According to ML-r2SCAN with HSE06 band edges, a Ge_B center in NaGeBO4 [I-4, #82] (in the growth that favours it most) (remark: further charges may be stable) has a formation energy ΔE_f with the Fermi level at the center of the bandgap of 0.74 eV.

According to ML-r2SCAN+rVV10 with HSE06 band edges, Y on K's site in K2SnSe3 [P-1] (in the growth that favours it most) (remark: further charges may be stable) has a formation energy ΔE_f with the Fermi level at the center of the bandgap of 1.19 eV.

At the ML model of the study of a defect (r2SCAN+rVV10, against HSE06's band edges) level, a H_i center in ordered Mg0.75Cd0.25Te [P-43m, #215] (remark: further charges may be stable) shows a defect formation energy at mid-gap under the most favorable growth conditions of 2.01 eV.

According to an ML model of the study of a defect (r2SCAN+rVV10, against HSE06's band edges), a Zn_i center in CuBeGaSe3 [C2221, #20] (remark: further charges may be stable) has a defect formation energy at mid-gap under the most favorable growth conditions of 3.33 eV.

According to ML-r2SCAN with HSE06 band edges, a S_As center in ZnAs2 [I4122, #98] (in the growth that favours it most) (remark: further charges may be stable) has a formation energy ΔE_f with the Fermi level at the center of the bandgap of 1.12 eV.

According to ML-r2SCAN+rVV10 with HSE06 band edges, a C_N center in SiN [C2/m, #12] (in the growth that favours it most) (remark: further charges may be stable) has a formation energy ΔE_f with the Fermi level at the center of the bandgap of 1.25 eV.

According to ML-r2SCAN with HSE06 band edges, a v_Fe center in CoFe2TeSe2 [Pmmn, #59] (in the growth that favours it most) (remark: further charges may be stable) has a formation energy ΔE_f with the Fermi level at the center of the bandgap of 0.94 eV.

According to an ML model of the study of a defect (r2SCAN+rVV10, against HSE06's band edges, with one trapped carrier's self-interaction removed), an Al_Mg center in ordered Mg0.75Hg0.25Se [P-43m, #215] (remark: further charges may be stable) has a defect formation energy at mid-gap under the most favorable growth conditions of -0.30 eV.

At the ML-r2SCAN+rVV10 with HSE06 band edges level, interstitial Cd in CaCd2S3 [P63] (in the growth that favours it most) (remark: further charges may be stable) shows a formation energy ΔE_f with the Fermi level at the center of the bandgap of 0.67 eV.

According to an ML model of the study of a defect (r2SCAN, against HSE06's band edges, with one trapped carrier's self-interaction removed), a Li_Mg center in ordered MgSe0.5S0.5 [Pmmn, #59] (remark: further charges may be stable) has a defect formation energy at mid-gap under the most favorable growth conditions of -0.43 eV.

At the ML-r2SCAN+rVV10 with HSE06 band edges level, a P_Se center in ZrSe3 [P21/m, #11] (in the growth that favours it most) (remark: further charges may be stable) shows a formation energy ΔE_f with the Fermi level at the center of the bandgap of 1.27 eV.

At the ML-r2SCAN+rVV10 with HSE06 band edges level, a F_S center in LaPS4 [I41/acd, #142] (in the growth that favours it most) (remark: further charges may be stable) shows a formation energy ΔE_f with the Fermi level at the center of the bandgap of 1.38 eV.

According to ML-r2SCAN with HSE06 band edges, interstitial Li in AlP [F-43m] (in the growth that favours it most) (remark: further charges may be stable) has a formation energy ΔE_f with the Fermi level at the center of the bandgap of -0.12 eV.

According to an ML model of the study of a defect (r2SCAN+rVV10, against HSE06's band edges), a S_Cl center in GaPaCl8 [I-4, #82] (remark: further charges may be stable) has a defect formation energy at mid-gap under the most favorable growth conditions of 1.44 eV.

According to ML-r2SCAN with HSE06 band edges, a v_O center in RbInO2 [Pna21, #33] (in the growth that favours it most) (remark: further charges may be stable) has a formation energy ΔE_f with the Fermi level at the center of the bandgap of 0.03 eV.

According to ML-r2SCAN with HSE06 band edges, an Al_Ca center in Ca3Al2P4 [C2/c, #15] (in the growth that favours it most) (remark: further charges may be stable) has a formation energy ΔE_f with the Fermi level at the center of the bandgap of 1.51 eV.

According to an ML model of the study of a defect (r2SCAN, against HSE06's band edges), a F_Se center in Ac3BSe6 [Cmc21, #36] (remark: further charges may be stable) has a defect formation energy at mid-gap under the most favorable growth conditions of 1.14 eV.

According to ML-r2SCAN with HSE06 band edges, S on P's site in BaP10 [Cmc21] (in the growth that favours it most) (remark: further charges may be stable) has a formation energy ΔE_f with the Fermi level at the center of the bandgap of 1.00 eV.

According to an ML model of the study of a defect (r2SCAN+rVV10, against HSE06's band edges), a H_i center in As4S5 [P21/m, #11] (remark: further charges may be stable) has a defect formation energy at mid-gap under the most favorable growth conditions of 1.36 eV.

According to ML-r2SCAN with HSE06 band edges, a Br_i center in BaGe2P2 [P42mc, #105] (in the growth that favours it most) (remark: further charges may be stable) has a formation energy ΔE_f with the Fermi level at the center of the bandgap of 2.79 eV.

According to an ML model of the study of a defect (r2SCAN+rVV10, against HSE06's band edges), a H_i center in La2AlP3 [Pnma, #62] (remark: further charges may be stable) has a defect formation energy at mid-gap under the most favorable growth conditions of 0.63 eV.

At the ML-r2SCAN with HSE06 band edges level, Zn on Mg's site in MgZn3Te4 [I-42m] (in the growth that favours it most) (remark: further charges may be stable) shows a formation energy ΔE_f with the Fermi level at the center of the bandgap of -0.03 eV.

According to ML-r2SCAN with HSE06 band edges, a Cl_O center in HoAsO4 [I41/amd, #141] (in the growth that favours it most) (remark: further charges may be stable) has a formation energy ΔE_f with the Fermi level at the center of the bandgap of 2.44 eV.

At the ML-r2SCAN+rVV10 with HSE06 band edges level, a v_N center in CaNBr [P4/nmm, #129] (in the growth that favours it most) (remark: further charges may be stable) shows a formation energy ΔE_f with the Fermi level at the center of the bandgap of 1.28 eV.

At the ML model of the study of a defect (r2SCAN, against HSE06's band edges, with one trapped carrier's self-interaction removed) level, a Si_As center in HgAsO3 [P-31m, #162] (remark: further charges may be stable) shows a defect formation energy at mid-gap under the most favorable growth conditions of 1.46 eV.

At the ML model of the study of a defect (r2SCAN+rVV10, against HSE06's band edges) level, a H_i center in Sb16Se21O3 [P-1, #2] (remark: further charges may be stable) shows a defect formation energy at mid-gap under the most favorable growth conditions of 0.75 eV.

According to ML-r2SCAN with HSE06 band edges, a F_O center in monazite-type BiAsO4 (in the growth that favours it most) (remark: further charges may be stable) has a formation energy ΔE_f with the Fermi level at the center of the bandgap of 0.42 eV.

At the ML-r2SCAN with HSE06 band edges level, Sr on Sc's site in SrScRhS4 [R3m] (in the growth that favours it most) (remark: further charges may be stable) shows a formation energy ΔE_f with the Fermi level at the center of the bandgap of 1.07 eV.

At the ML-r2SCAN with HSE06 band edges level, interstitial Pt in Na2PtS2 [Cmc21] (in the growth that favours it most) (remark: further charges may be stable) shows a formation energy ΔE_f with the Fermi level at the center of the bandgap of 1.80 eV.

At the ML-r2SCAN with HSE06 band edges level, a B_N center in antiperovskite Ca3SbN (in the growth that favours it most) (remark: further charges may be stable) shows a formation energy ΔE_f with the Fermi level at the center of the bandgap of 2.27 eV.

At the ML-r2SCAN with HSE06 band edges level, a Ca_i center in ordered Ga0.75Al0.25As [P-43m, #215] (in the growth that favours it most) (remark: further charges may be stable) shows a formation energy ΔE_f with the Fermi level at the center of the bandgap of 2.90 eV.

At the ML model of the study of a defect (r2SCAN+rVV10, against HSE06's band edges) level, a P_Si center in SiSeS [P21/c, #14] (remark: further charges may be stable) shows a defect formation energy at mid-gap under the most favorable growth conditions of 0.97 eV.